Surrogate-model predictions

Pm-3m LaPd3(100) on Pnnm PtGe2(010) was studied in ML-predicted r²SCAN+rVV10, where its interfacial work of separation equals 3.05 J m-2.
β-Co (111) on top of α-Li2O (111) was studied in ML-predicted r²SCAN+rVV10 (remark: this method failed a lab check: work of separation), where its interfacial work of separation equals 0.67 J m-2.